Estimates, from a fitted model

compound | ML-estimated E_g [eV]
AuC₂ClH₈O₄S₂ | 3.14
Mn₀.₀₃Pd₀.₉₇Se₂ | 0.63
CaSe₄Cu₂Ge | 1.82
Ba0.95Ca0.05F2 | 10.41
Cs₃Bi₁.₆₃Sb₀.₃₇Br₉ | 2.50
SrIBr | 5.54
NaPrBi12Te23Sn3 | 0.21
AlBr | 2.06